Machine-learning estimates, not calculations

surrogate r2SCAN+rVV10 predicts that I-42d CuAlS2(101) on P63/m Ba4Ta2O9(0001) has a W_sep of 0.65 J/m^2.